Approximate values from a learned model (not calculations).

With ML-r2SCAN+rVV10, we obtain for InHCl (I4/mmm) an estimated E_g^dir (with SOC) of 3.10 eV. With ML-r2SCAN+rVV10, we obtain for C4H14O6P2Sn (P21/c, monoclinic) an estimated E_g^dir (with SOC) of 5.84 eV. With ML-r2SCAN+rVV10, we obtain for Cs12Y2Sb6RhAu2 (P-1) an estimated E_g^dir (with SOC) of 0.74 eV. Calculations on (Se8)3(PI3) (R3m, rhombohedral) with ML-r2SCAN+rVV10 yield an estimated E_g^dir (with SOC) of 1.52 eV. With ML-HSE06, we obtain for AgPd(BF4)F2 (P1, triclinic) an estimated E_g^dir (with SOC) of 2.85 eV. Calculations on rubidium potassium silver phosphide (Rb2K3AgP2) (P63/mmc, hexagonal) with ML-HSE06 yield an estimated E_g^dir (with SOC) of 1.23 eV. Calculations on TlIF2 (R-3m) with ML-r2SCAN yield an estimated E_g^dir (with SOC) of 1.56 eV. Calculations on Ca2Sn (Pnma) with ML-HSE06 yield an estimated E_g^dir (with SOC) of 0.49 eV.